Estimated by a model fitted to DFT

With estimated HSE06, we obtain for a nearest-neighbor pair of a Fe_i interstitial and an O atom occupying a N site in wurtzite AlN a neutral-state association energy of 0.75 eV.
With ML-estimated HSE06, we obtain for the nearest-neighbour configuration of Cu at an interstitial site and one Mo atom in place of a host Al atom in α-Al2O3 a binding energy for E_F pinned at the valence band's top of -2.74 eV.